At the ML-DFT-r2SCAN level, a (100) slab of sodium chloride (Fm$\bar{3}$m) shows an ionization energy of 7.03 eV.

At the ML-r²SCAN+rVV10 level, a (101) slab of tetraborane (P2$_1$/c) shows an ionization energy of 8.00 eV.

According to ML-r²SCAN+rVV10, the (001) surface of Cs2AgNbTe4 (Fddd) has an ionization energy of 4.39 eV.

According to ML-DFT-r2SCAN, a (101) slab of Zr$_2$OsNiSb$_2$ (P$\bar{4}$m2) has an ionization energy of 4.06 eV.

According to ML-DFT-r2SCAN, a (110) slab of Zn$_2$SiTe$_4$ (I$\bar{4}$2d) has an ionization energy of 5.45 eV.

According to ML-DFT-r2SCAN, a (011) slab of Li$_5$YS$_4$ (Immm) has an ionization energy of 5.00 eV.

At the ML-DFT-r2SCAN level, a (100) slab of Ag$_2$CdSiTe$_3$Se (P1) shows an ionization energy of 5.23 eV.

At the ML-r²SCAN+rVV10 level, a (100) slab of TlBa$_2$F$_7$ (P2$_1$/c) shows an ionization energy of 7.64 eV.